Surrogate-model predictions for real and hypothetical materials (not simulated directly):

Compound, Space group, System, Method, "Isotopically pure average lattice thermal conductivity at 300 K (r2SCAN, BTE) [W m⁻¹ K⁻¹]"
NaGaSi7P2, P21/m, temperature: 300, ML-r2SCAN meta-GGA, 7.9
magnesium indium selenide (MgIn2Se4), #216, -, ML-r2SCAN meta-GGA, 4.0